compound	symmetry	system	method	remark	result
Sc2Zn8NiAg2Sn3	P31m	-	ML-r²SCAN	-	shear modulus 31.3 GPa
PaRhIr5	Pmma	(001) surface plane	ML-r²SCAN	-	surface energy 2.41 J/m2
Pm-3m Sc3InN(111) on P3221 SiO2(01-11)	-	-	ML-r²SCAN+rVV10 with HSE06 band edges	this method failed a lab check	electron barrier 2.39 eV
Li2MnZrO4	Pmn2_1	(010) surface plane, from the bulk band edges	ML-r²SCAN+U	-	ionization energy 4.95 eV
InGe	P4/mmm	(211) surface plane	ML-GGA-PBEsol	-	surface energy 0.41 J/m2
AgZnAuSiS4	I-4	-	ML-r²SCAN and r²SCAN+rVV10	-	static dielectric constant 10.8
Y2NiCuC2	I4/mmm	(001) surface	ML-r²SCAN	-	work function 3.51 eV
FeAs2O6	C2/m	temperature: 300 K	ML-r²SCAN+U	-	isotopically pure lattice thermal conductivity 17.7 W/(m K)
silver bismuth selenide	Fd-3m	(100) surface plane	ML-r²SCAN	-	surface energy 0.31 J/m2
Ag2Mg3(AsO4)3	C2/c	-	ML-r²SCAN+rVV10	-	shear modulus 46.5 GPa
Fe0.81Ni0.11Si0.08 metallic glass	-	-	ML-r²SCAN	a learned potential made the glass	density 7.51 g/cm³
GaN(0001) covered by Ti3Au	-	-	ML-r²SCAN with HSE06 band edges	this method failed a lab check	electron barrier 0.53 eV